tetragonal FeF2(101)/rhombohedral CsICl2(11-20) heterointerface by ML-r2SCAN+rVV10 with HSE06 band edges → valence band step from CsICl2 to FeF2 0.8 eV
orthorhombic tantalum oxynitride(100) (#29) by ML-r2SCAN+rVV10 → VBM depth below vacuum 7.0 eV
orthorhombic Br2Cl2Re (#43) by ML-r2SCAN+rVV10 → valence-band hole effective mass 8 m_0
KNbS3 (P21/m) by ML-r2SCAN+rVV10 → CBM effective mass 0.8 m_0
hexagonal zirconium (#194), dilute Pt impurity by ML-DFT (r2SCAN) → dissolution energy from the elemental solute -1.3 eV
Ge24PN31 (R3m), (11-23) surface, from the bulk band edges by ML-DFT (r2SCAN) → VBM depth below vacuum 6.1 eV
Cs2BaPbO3 (P21/c), (010) surface, from the bulk band edges by ML-hybrid DFT (HSE06) → VBM depth below vacuum 3.4 eV
cubic Fe(111)/rock-salt PbPo(111) interface by ML-r2SCAN+rVV10 with HSE06 band edges (remark: this method failed a lab check) → n-type Schottky barrier -0.5 eV